Neural-network predictions for known or invented materials.

| Compound | Space group | Theory | G [GPa] |
|---|---|---|---|
| Pb₇ZnSn₈Te₁₆ | No. 12 | ML-r2SCAN+rVV10 | 24.4 |
| La₃RuIn | No. 221 | ML-r2SCAN meta-GGA | 20.2 |
| IrAs₂ | No. 12 | ML-r2SCAN meta-GGA | 107 |
| SrZnNiO₃ | No. 12 | ML-r2SCAN+U | 52 |
| CaYNi2 | Amm2 | ML-r2SCAN meta-GGA | 25.9 |
| Mg5WRh6 | Cmmm | ML-r2SCAN meta-GGA | 76 |
| Zr₂TiB₂SbN₂ | No. 160 | ML-r2SCAN meta-GGA | 98 |
| Ti₁₆V₇SiO₄₀ | No. 4 | ML-r2SCAN+U | 87 |